Properties predicted by machine learning for materials that may not exist (not calculations).

Compound; Space group; System; Theory; Remark; ε(0/-) − E_v [eV]
As2 Hf2 Ir1 Rh1; Pm, No. 6; arsenic-site oxygen; ML-r2SCAN with HSE06 band edges; further charges may be stable; 0.13